Rough figures, taken from calculations and perturbed at random.

If you need the Ev(YF₃) - Ev(LuNbO₄) for an orthorhombic YF₃ (101)/monoclinic LuNbO₄ (010) junction, approximate r2SCAN+rVV10 with HSE06 band edges gives about -2.05 eV.
Going by approximate DFT (r2SCAN), the energy of segregation from the germanium interior to the interface for the Ge/Si(111) heterojunction with F incorporated interstitially at the interface (1.95·10¹⁴ at./cm²) (remark: another sort of site lies lower) should be about -0.07 eV.
Note on the Si/Si₀.₇₅Ge₀.₂₅(001) heterojunction with Cu incorporated interstitially at the interface (1.66·10¹⁴ at./cm²) (remark: the alloy is an ordered stand-in): energy of segregation from the silicon interior to the interface with approximate DFT (r2SCAN) is -0.04 eV.
The entry for F migration by the interstitial mechanism in HfO2 (P21/c, monoclinic, charge -1) records the approximate hybrid DFT (HSE06) migration barrier in the (1 0 0) plane as about 1.62 eV.
We report the approximate DFT (r2SCAN) per-defect segregation energy for a Σ9(221) cobalt bicrystal with carbon impurities occupying interstitial voids 1 and 3 of the boundary as -0.3 eV.
Applied to the Ru(Br) alloy at 500 K, approximate DFT (r2SCAN) gives the Gibbs energy of GB segregation as about -1.64 eV.
We consider migration of the Cd_Zn–Va_Zn pair in ZnSe (zinc selenide) (2- charge state), for which the approximate hybrid DFT (HSE06) migration energy (Em) for three-dimensional transport is about 1.4 eV.
With approximate r2SCAN (Ansatz, on VASP's structure), the change in electron Schottky barrier height for a-Ti₀.₅₀Si₀.₅₀/Si (contact sample 26, dopant: B_Si, plane 3, site 1, NN: 4 Si) is about 0.5 eV.
For Ta_Hf–Si_Hf in ferroelectric orthorhombic hafnium oxide, the binding energy of the complex for neutral defects (positive if bound) at the approximate hybrid DFT (HSE06) level of theory is -0.14 eV.
The approximate DFT (r2SCAN) number for the lowest calculated energy vs. the NN pair (charge 0, separation 3.76 Å) of N_O–F_O in argutite (germanium dioxide) is 0.49 eV.
